Machine-learning estimates, not calculations

Crystal	Symmetry	Case	Functional	Remark	Result
theta-aluminium oxide	-	complex of lanthanum substituting for aluminum and silicon substituting for oxygen (La_{Al}–Si_{O})	ML-estimated HSE06 hybrid DFT	-	binding energy (positive if they attract) (Fermi level at the valence band's top) 1.04 eV
gallium(III) nitride	-	complex of calcium substituting for gallium and lutetium substituting for gallium (Ca_{Ga}–Lu_{Ga})	ML-predicted HSE06 hybrid DFT	-	binding energy (positive if they attract) (Fermi level at the conduction band's bottom) -0.05 eV
monoclinic HfO2	P21/c	C on Hf's site next to Ca on Hf's site	ML-predicted HSE06 hybrid DFT	shallow levels aren't counted	transition level above valence band (-2/-4) 4.68 eV
aluminum nitride	-	complex of manganese substituting for aluminum and titanium substituting for aluminum (Mn_{Al}–Ti_{Al})	estimated HSE06 hybrid DFT	-	binding energy (positive if they attract) (between neutral defects) 2.04 eV